Approximate values from a learned model for known or invented materials (not simulated directly):

We ran ML-r2SCAN+rVV10 with HSE06 band edges on Fm-3m Pb(111) on Fm-3m OsO2(111) (remark: this method failed a lab check) and found that its n-type SBH is 0.61 eV.